Approximate values from a learned model (not first-principles results)

ML-DFT (r2SCAN) run on Fe3Mg8Ga5 intermetallic in R-3m finished: theoretical density = 4.3 g/cm^3
ML-r2SCAN+U shifted to the HSE06 gap run on RbBaPuO4 (rubidium barium plutonium oxide) in I4mm finished: estimated absorption edge offset above E_g = 0.36 eV
ML-r2SCAN+rVV10 run on glassy (ZnO)0.696(GeO2)0.199(La2O3)0.105 (remark: a learned potential made the glass) finished: avg. bond length = 2.09 Å
ML-DFT (r2SCAN) run on Sc3Ru2Te (scandium ruthenium telluride) in P4/mmm finished: interband ε_2 at 2 eV = 16
ML-r2SCAN+rVV10 with HSE06 band edges run on Zn4SeS3 in Pmn21, N_{S}, growth conditions giving the lowest defect formation energy (remark: further charges may be stable) finished: E_form at the VBM (q = 0) = 2.8 eV
ML-r2SCAN + SOC run on Sr3LaH9 (strontium lanthanum hydride) in Pmma finished: conduction-band spin splitting Δ_c = 0 meV
ML-r2SCAN with HSE06 band edges run on Ca2Ge in Pnma, Zr on Ca's site, in the growth that favours it most (remark: further charges may be stable) finished: E_form at the VBM (q = +1) = 0.4 eV
ML-r2SCAN+rVV10 run on K4HgAs2 in R-3m, at 300 K finished: median mean free path Λ of thermal energy carriers = 22 nm